At the ML-r²SCAN and r²SCAN+rVV10 level, Rb2PtCl6 (space group C2) shows an electronic dielectric constant of 3.26.

At the ML-r²SCAN+U and HSE06 level, RuNiAgF6 (space group P-31c) shows an electronic dielectric constant of 2.60.